Surrogate-model predictions

estimated HSE06 run on 4H-SiC [P63mc], Nb substituting for Si next to a Ti atom occupying a C site finished: binding energy evaluated at the conduction band's bottom = 0.7 eV
ML-predicted HSE06 run on ZB GaAs, nearest-neighbour configuration of Fe occupying one Ga site and an extra Li atom between lattice sites finished: Fermi-level-dependent binding energy at the conduction band's bottom = 0.48 eV
ML-HSE06 run on bulk hexagonal BN, nearest-neighbour pair of Be on the B sublattice and a single Zn atom replacing B finished: fixed-charge binding energy for Be_B(0) + Zn_B(0) → Be_B–Zn_B(0) = 1.1 eV
ML-estimated HSE06 run on α-quartz SiO2 [No. 154], vanadium in an interstitial position neighboring Li in an interstitial position finished: binding energy (positive if they attract) (Li_i(+1) + vanadium_i(0) → Li_i–vanadium_i(+1)) = 0.45 eV
estimated HSE06 run on β-Si3N4, nearest-neighbour configuration of Ga substituting for N and Sr at a site normally held by Si finished: binding energy of the 0 complex = 3.65 eV
surrogate HSE06 run on zinc-blende InP, fluorine interstitial beside a Zr_In substitution finished: complex binding energy for total charge 0 = 0.64 eV
ML-predicted HSE06 run on baddeleyite-type HfO2, 1NN complex of an interstitial Li atom with one C atom in place of a host Hf atom finished: reaction energy gain for C_Hf(-4) + Li_i(+1) → C_Hf–Li_i(-3) = 2.8 eV
ML-HSE06 run on wurtzite AlN, interstitial oxygen beside indium substituting for aluminum finished: binding energy (positive if they attract) (In_Al(0) + O_i(-2) → In_Al–O_i(-2)) = 0.23 eV
surrogate HSE06 run on cubic Sc2O3 [Ia-3], indium atom occupying a scandium site beside arsenic in place of one oxygen atom finished: binding energy for E_F pinned at the conduction band's bottom = 0.17 eV
ML-HSE06 run on silicon, Be on Si's site next to interstitial Na finished: association energy for Be_Si(-2) + Na_i(+1) → Be_Si–Na_i(-1) = 0.95 eV
estimated HSE06 run on monoclinic ZrO2 [P21/c], N substituting for O next to one Te atom in place of a host O atom finished: binding energy (positive if they attract) (N_O(-1) + Te_O(+2) → N_O–Te_O(+1)) = 1.79 eV
surrogate HSE06 run on bixbyite In2O3, Ca at a site normally held by In paired with substitutional Ga on the In site at nearest-neighbour distance finished: equilibrium binding energy at the conduction band's bottom = 0.07 eV
surrogate HSE06 run on β-Ga2O3, Mo_Ga-Fe_i pair finished: binding energy (Fermi level at the conduction band's bottom) = 0.22 eV
ML-HSE06 run on wurtzite GaN, niobium atom occupying a gallium site next to silicon substituting for nitrogen finished: binding energy for Nb_Ga(+1) + Si_N(-1) → Nb_Ga–Si_N(0) = 1.03 eV
ML-estimated HSE06 run on crystalline InGaZnO4, with Ga and Zn ordered in rows, interstitial Co atom as a nearest neighbour of the Sc_In substitutional defect finished: binding energy (positive if they attract) (Sc_In(0) + Co_i(+1) → Sc_In–Co_i(+1)) = 0.12 eV
estimated HSE06 run on anatase TiO2 [I41/amd], nearest-neighbor pair of an extra, interstitial nitrogen atom and nickel in place of one titanium atom finished: charge-conserving binding energy for Ni_Ti(-2) + N_i(+1) → Ni_Ti–N_i(-1) = 0.78 eV
ML-predicted HSE06 run on rock-salt MgO, Ga substituting for Mg and the Cu interstitial on neighbouring sites finished: reaction energy gain for Ga_Mg(-1) + Cu_i(+1) → Ga_Mg–Cu_i(0) = 1.26 eV
ML-HSE06 run on wurtzite ZnO, empty O lattice site and the P-on-O substitution on neighbouring sites finished: energy gain upon P_O(-1) + v_O(0) → P_O–v_O(-1) = 0.35 eV
ML-HSE06 run on zinc-blende ZnS, F_S-N_S complex finished: fixed-charge binding energy for F_S(+1) + N_S(-1) → F_S–N_S(0) = 0.68 eV
surrogate HSE06 run on fluorite CeO2, nearest-neighbour pair of a single Ni interstitial and the Ni interstitial finished: binding energy of the complex formed via Ni_i(+2) + Ni_i(+2) → Ni_i–Ni_i(+4) = -0.22 eV
surrogate HSE06 run on HfZrO4 [Pc], substitutional Ta on the Hf sublattice paired with an extra, interstitial Cu atom, an ordered alloy finished: binding energy (positive if they attract) (between neutral defects) = 0.67 eV
ML-predicted HSE06 run on α-Ge, Zn on Ge's site next to interstitial O finished: equilibrium binding energy at the conduction band's bottom = 0.03 eV
surrogate HSE06 run on hafnon, HfSiO4, Zr occupying one Si site in the first coordination shell of the O monovacancy finished: association energy for Zr_Si(0) + v_O(+2) → Zr_Si–v_O(+2) = 1.08 eV
ML-HSE06 run on alpha-SnO [P4/nmm], phosphorus in place of one tin atom beside hafnium on the tin site finished: pair binding energy at total charge +1 = 0.19 eV
surrogate HSE06 run on diamond, nearest-neighbor pair of an extra, interstitial Na atom and a Be_C substitution finished: binding energy for all-neutral constituents = 6.55 eV
ML-estimated HSE06 run on zinc-blende ZnTe, C on Zn's site next to N on Te's site finished: reaction energy gain for C_Zn(-2) + N_Te(-1) → C_Zn–N_Te(-3) = -0.28 eV